Crystal, Method, Remark, Result
junction between In0.75Ga0.25As0.4375P0.5625 and Hg0.25Zn0.75S0.875Te0.125 (substrate: InP(001)), ML-HSE06 + SOC, this method failed a lab check, conduction band offset (Hg0.25Zn0.75S0.875Te0.125 relative to In0.75Ga0.25As0.4375P0.5625) 0.09 eV
junction between SiSn (Sn content 6.25%) and Ge (substrate: Si0.59375Ge0.40625(001)), ML-HSE06 + SOC, this method failed a lab check, conduction band offset (Ge relative to Si0.9375Sn0.0625) 0.51 eV
junction between ZnCdSe (Zn content 31.25%) and Al0.125Ga0.875As0.8125Sb0.1875 (substrate: InP(001)), ML-HSE06 + SOC, this method failed a lab check, conduction band offset (Al0.125Ga0.875As0.8125Sb0.1875 relative to Zn0.3125Cd0.6875Se) 0.27 eV
junction between ZnCdS (Zn content 81.25%) and ZnSSe (Se content 50%) (substrate: GaAs(001)), ML-HSE06 + SOC, this method failed a lab check, conduction band offset (ZnS0.5Se0.5 relative to Zn0.8125Cd0.1875S) 0.15 eV
junction between Zn0.4375Cd0.5625Se0.75Te0.25 and In0.1875Al0.25Ga0.5625As0.9375Sb0.0625 (substrate: InAs(110)), ML-HSE06 + SOC, this method failed a lab check, conduction band offset (In0.1875Al0.25Ga0.5625As0.9375Sb0.0625 relative to Zn0.4375Cd0.5625Se0.75Te0.25) -0.26 eV
junction between In0.1875Al0.3125Ga0.5P and InAlP (In content 18.75%) (substrate: GaSb(001)), ML-HSE06 + SOC, this method failed a lab check, conduction band offset (In0.1875Al0.8125P relative to In0.1875Al0.3125Ga0.5P) 0.03 eV
junction between GaSb and HgZnTe (Hg content 62.5%) (substrate: InP(001)), ML-HSE06 + SOC, this method failed a lab check, conduction band offset (Hg0.625Zn0.375Te relative to GaSb) -0.54 eV
ZnO/In0.3125Al0.1875Ga0.5N on GaN(0001), ML-HSE06 + SOC, this method failed a lab check, conduction band offset (In0.3125Al0.1875Ga0.5N relative to ZnO) -0.25 eV